Estimates, from a fitted model

# ML-estimated volume per atom [Å³]
SiTl2PbSe4 is 28.5
HBrO3 is 12.95
SrVSO₅F is 12.82
Y₂Si₂S₇ is 22.6
Ag₂Zr₂PS₁₁ is 21.9
PrNi₄V₃O₁₂ is 10.91
DyMnPS is 20.0
Ta₃Cu₂O is 13.80